Estimates, from a fitted model

Each compound, then its ML-estimated energy gap [electronvolts]
BaGa1.8In0.2As2 = 0.92
EuGd$_{1.88}$Dy$_{0.12}$O$_4$ = 2.60
Rb$_{0.2}$Cs$_{0.8}$NiI$_3$ = 1.47
In(CuS)3 = 1.20
Sr3Sm2P4Se16 = 2.09
MnGa2Se1.28Te2.72 = 1.76
Cd$_2$Re$_6$S$_{11}$ = 1.22
Al$_{0.01}$Ga$_{0.99}$As = 1.44